BaCdS2 (space group I-42d), T = 300 K by ML-r²SCAN -> lattice component of thermal diffusivity 0.78 mm²/s
Gd7YS12 (space group I212121), T = 300 K by ML-r²SCAN -> lattice component of thermal diffusivity 1.87 mm²/s